Learned estimates of DFT results for real and hypothetical materials.

We ran ML-r²SCAN+rVV10 on amorphous Hf38Ge34Se28 (remark: a learned potential made the glass) and found that its Young's modulus is 79 GPa.
When a-Li0.64Al0.23Si0.13OxNy (N/(N+O) = 0.5) is calculated with ML-r²SCAN+rVV10 (remark: a learned potential made the glass), the Young's modulus is 119 GPa.
We ran ML-r²SCAN+rVV10 on a-Si0.7La0.2Ta0.1O1.95 (remark: a learned potential made the glass) and found that its Young's modulus is 66 GPa.
We ran ML-r2SCAN on Ca22Co70Si8 metallic glass (remark: a learned potential made the glass; the modulus is about 15% above a fully relaxed glass's) and found that its Young's modulus is 76 GPa.
We ran ML-r²SCAN+rVV10 on a-B0.53H0.17Si0.16N0.14 (mass density 2.615 g cm⁻³) (remark: a learned potential made the glass) and found that its Young's modulus is 273 GPa.
When a-Ge42Se43Te15 is calculated with ML-r²SCAN+rVV10 (remark: a learned potential made the glass), the Young's modulus is 23.6 GPa.
We ran ML-r²SCAN+rVV10 on a-Zr0.76Ta0.21Hf0.03O2.105 (remark: a learned potential made the glass) and found that its Young's modulus is 131 GPa.
We ran ML-r²SCAN+rVV10 on amorphous Si74C12N14 at 2.359 g/cm³ (remark: a learned potential made the glass) and found that its Young's modulus is 137 GPa.
When a-Si0.59H0.29N0.12 (mass density 1.936 g cm⁻³) is calculated with ML-r²SCAN+rVV10 (remark: a learned potential made the glass), the Young's modulus is 67 GPa.
When a-N34Ti7W42Zr17 (mass density 2.131 g cm⁻³) is calculated with ML-r²SCAN+rVV10 (remark: a learned potential made the glass), the Young's modulus is 210 GPa.
We ran ML-r²SCAN+rVV10 on a-As30B34Se17Te19 (remark: a learned potential made the glass) and found that its Young's modulus is 36.6 GPa.
We ran ML-r²SCAN+rVV10 on a-Zn0.53Ge0.24W0.18Hf0.05O1.65 (remark: a learned potential made the glass) and found that its Young's modulus is 71 GPa.
When a-Hf0.55Ti0.24Si0.15Al0.06O1.97 is calculated with ML-r²SCAN+rVV10 (remark: a learned potential made the glass), the Young's modulus is 128 GPa.
When amorphous Te48La23Ti21Bi8 oxide is calculated with ML-r²SCAN+rVV10 (remark: a learned potential made the glass), the Young's modulus is 55 GPa.
When a-Si0.58Zr0.3Al0.12OxNy (N/(N+O) = 0.19) is calculated with ML-r²SCAN+rVV10 (remark: a learned potential made the glass), the Young's modulus is 109 GPa.
We ran ML-r²SCAN+rVV10 on a-Zn0.56Sn0.23Ga0.21O1.335 (remark: a learned potential made the glass) and found that its Young's modulus is 108 GPa.
When a-Al0.76Si0.2Ba0.04O1.58 is calculated with ML-r²SCAN+rVV10 (remark: a learned potential made the glass), the Young's modulus is 123 GPa.
We ran ML-r²SCAN+rVV10 on amorphous Si51B34La15 oxide (remark: a learned potential made the glass) and found that its Young's modulus is 52.8 GPa.
When amorphous C44Ti45Mo11 at 1.547 g/cm³ is calculated with ML-r²SCAN+rVV10 (remark: a learned potential made the glass), the Young's modulus is 138 GPa.
We ran ML-r²SCAN+rVV10 on amorphous Ni89W11 oxide (remark: a learned potential made the glass) and found that its Young's modulus is 91 GPa.
We ran ML-r²SCAN+rVV10 on a-Ta0.52Si0.48O2.26 (remark: a learned potential made the glass) and found that its Young's modulus is 74 GPa.
When a-Si0.33B0.28Al0.2Zn0.19OxNy (N/(N+O) = 0.1) is calculated with ML-r²SCAN+rVV10 (remark: a learned potential made the glass), the Young's modulus is 76 GPa.
When amorphous Nb36Si34Hf17Sr13 oxide is calculated with ML-r²SCAN+rVV10 (remark: a learned potential made the glass), the Young's modulus is 72 GPa.
We ran ML-r2SCAN on a-Cu12Ni46P31Si11 (remark: a learned potential made the glass; the modulus is about 15% above a fully relaxed glass's) and found that its Young's modulus is 119 GPa.